Rough figures, taken from calculations and perturbed at random

ferroelectric orthorhombic hafnium oxide, hydrogen–fluorine complex (H_i–F_O) | approximate hybrid DFT (HSE06) | E_bind (F_O^{1-} + H_i^{1-} ⇌ (F_O–H_i)^{2-}, positive means attraction) 0.61 eV